monolayer SnS on As(01-12) by ML-r²SCAN+rVV10 with HSE06 band edges (remark: this method failed a lab check) => E$_c$ − E$_F$ at the interface 1.25 eV
W (111) contact to 1L-arsenene by ML-r²SCAN+rVV10 with HSE06 band edges (remark: this method failed a lab check) => E$_c$ − E$_F$ at the interface 1.19 eV
1T-TaS$_2$ contact to 1L-PtS$_2$ by ML-r²SCAN+rVV10 with HSE06 band edges (remark: this method failed a lab check) => E$_c$ − E$_F$ at the interface 0.96 eV
AuIn$_2$ (111) contact to 1L-GaS by ML-r²SCAN+rVV10 with HSE06 band edges (remark: this method failed a lab check) => E$_c$ − E$_F$ at the interface 0.60 eV
W (100) contact to 1L-Bi$_2$Se$_3$ by ML-r²SCAN+rVV10 with HSE06 band edges (remark: this method failed a lab check) => E$_c$ − E$_F$ at the interface -0.48 eV
In (101) contact to 1L-PtTe$_2$ by ML-r²SCAN+rVV10 with HSE06 band edges (remark: this method failed a lab check) => E$_c$ − E$_F$ at the interface 0.60 eV
monolayer ZrS3 on Co(10-10) by ML-r²SCAN+rVV10 with HSE06 band edges (remark: this method failed a lab check) => E$_c$ − E$_F$ at the interface 0.22 eV
PtTe contact to 1L-HfSe$_2$ by ML-r²SCAN+rVV10 with HSE06 band edges (remark: this method failed a lab check) => E$_c$ − E$_F$ at the interface 0.26 eV